Compound  Symmetry  Functional  Absorptive part of the interband relative permittivity at 1.5 eV
SrScPdZn2  Imm2  ML-r2SCAN  19.5